ML-r2SCAN+rVV10 predicts that La(111) in contact with HfC(110) (remark: this method failed a lab check) has a work of separation (WoS) of 3.83 J m⁻².

ML-r2SCAN+rVV10 predicts that NiAl(110) in contact with Li2CO3(001) (remark: this method failed a lab check) has a work of separation (WoS) of 0.35 J m⁻².

ML-r2SCAN+rVV10 gives Mg(0001) on SiC(110) (zinc blende structure) (remark: this method failed a lab check) a work of separation (WoS) of 2.17 J m⁻².

ML-r2SCAN+rVV10 gives Pb(001) in contact with Y2O3(110) (remark: this method failed a lab check) a work of separation (WoS) of 0.62 J m⁻².

ML-r2SCAN+rVV10 predicts that Rh(111) in contact with Al-terminated Ti3AlC2(0001) (remark: this method failed a lab check) has a work of separation (WoS) of 4.93 J m⁻².

ML-r2SCAN+rVV10 predicts that Al3Sc(111) in contact with BaWO4(001) (remark: this method failed a lab check) has a work of separation (WoS) of 0.70 J m⁻².

ML-r2SCAN+rVV10 gives NiAl(110) in contact with Ta2C(0001) (remark: this method failed a lab check) a work of separation (WoS) of 4.47 J m⁻².

ML-r2SCAN+rVV10 predicts that CuZn(110) in contact with V2O5(001) (remark: this method failed a lab check) has a work of separation (WoS) of 0.98 J m⁻².

ML-r2SCAN+rVV10 predicts that Ru(0001) in contact with CoSi(001) (remark: this method failed a lab check) has a work of separation (WoS) of 4.39 J m⁻².

ML-r2SCAN+rVV10 predicts that Cd(0001) in contact with CoSi2(111) (remark: this method failed a lab check) has a work of separation (WoS) of 1.61 J m⁻².

ML-r2SCAN+rVV10 gives Sr(111) on Sr-ended SrMoO3(001) (cubic perovskite structure) (remark: this method failed a lab check) a work of separation (WoS) of 0.96 J m⁻².

ML-r2SCAN+rVV10 predicts that Ta(110) in contact with rutile-type GeO2(100) (remark: this method failed a lab check) has a work of separation (WoS) of 3.90 J m⁻².

ML-r2SCAN+rVV10 gives Cr(110) in contact with VB(111) (remark: this method failed a lab check) a work of separation (WoS) of 4.81 J m⁻².

ML-r2SCAN+rVV10 gives Ir(111) in contact with NbB(010) (remark: this method failed a lab check) a work of separation (WoS) of 5.44 J m⁻².

ML-r2SCAN+rVV10 gives AgMg(110) in contact with polar orthorhombic hafnia-type ZrO2(100) (remark: this method failed a lab check) a work of separation (WoS) of 1.23 J m⁻².

ML-r2SCAN+rVV10 gives Na(110) in contact with Sr-terminated SrZrO3(010) (remark: this method failed a lab check) a work of separation (WoS) of 0.50 J m⁻².

ML-r2SCAN+rVV10 gives Cr(110) on B-ended W2B(001) (CuAl2 structure) (remark: this method failed a lab check) a work of separation (WoS) of 4.89 J m⁻².

ML-r2SCAN+rVV10 gives Pb(001) in contact with corundum-type In2O3(01−12) (remark: this method failed a lab check) a work of separation (WoS) of 0.98 J m⁻².

ML-r2SCAN+rVV10 predicts that Al3Sc(111) in contact with CoSi(001) (remark: this method failed a lab check) has a work of separation (WoS) of 2.91 J m⁻².

ML-r2SCAN+rVV10 predicts that CuPd(110) in contact with Ta2C(0001) (remark: this method failed a lab check) has a work of separation (WoS) of 4.92 J m⁻².

ML-r2SCAN+rVV10 gives Ba(110) in contact with LiGaO2(100) (remark: this method failed a lab check) a work of separation (WoS) of 1.98 J m⁻².

ML-r2SCAN+rVV10 gives Sr(001) in contact with Ta2C(01−11) (remark: this method failed a lab check) a work of separation (WoS) of 1.57 J m⁻².

ML-r2SCAN+rVV10 predicts that Ca(111) in contact with Ta2O5(100) (remark: this method failed a lab check) has a work of separation (WoS) of 2.00 J m⁻².

ML-r2SCAN+rVV10 predicts that CoAl(110) in contact with quartz-type GeO2(0001) (remark: this method failed a lab check) has a work of separation (WoS) of 0.43 J m⁻².